At the ML-DFT-r2SCAN level, LaTe on Si(110), with segregated Pt shows an energy per unit interface area of 0.22 J/m². According to ML-DFT-r2SCAN, a Rh2P contact on β-Ga2O3(100) has an energy per unit interface area of 1.77 J/m². At the ML-DFT-r2SCAN level, Nb3In on diamond(001) shows an energy per unit interface area of 3.46 J/m². According to ML-DFT-r2SCAN, Os on AlN(10-10) has an energy per unit interface area of 3.78 J/m². According to ML-DFT-r2SCAN, a Sc5Si3 contact on Si(110), with Er segregation has an energy per unit interface area of 0.18 J/m². According to ML-DFT-r2SCAN, AuSb2 on 3C-SiC(110) has an energy per unit interface area of 2.11 J/m². According to ML-DFT-r2SCAN, PtGa2 on Ga2AsP(001) has an energy per unit interface area of 0.98 J/m². According to ML-DFT-r2SCAN, a NbGa3 contact on GaN(000-1) has an energy per unit interface area of 1.16 J/m². At the ML-DFT-r2SCAN level, a PdSn3 contact on 6H-SiC(000-1) shows an energy per unit interface area of 1.55 J/m². At the ML-DFT-r2SCAN level, an Y5Si3 contact on diamond(110) shows an energy per unit interface area of 3.65 J/m². According to ML-DFT-r2SCAN, a ZrNi3 contact on c-BN(001) has an energy per unit interface area of 3.50 J/m². According to ML-DFT-r2SCAN, a NbIr3 contact on GaSb(110) has an energy per unit interface area of 1.08 J/m². According to ML-DFT-r2SCAN, a Nb3Ge contact on Ge(110) has an energy per unit interface area of 0.70 J/m². According to ML-DFT-r2SCAN, a V3Ge contact on GaSb(100) has an energy per unit interface area of 1.13 J/m². According to ML-DFT-r2SCAN, Mo2B on AlSb(001) has an energy per unit interface area of 1.49 J/m². According to ML-DFT-r2SCAN, an YSe contact on InAlAs2(110) has an energy per unit interface area of -0.02 J/m².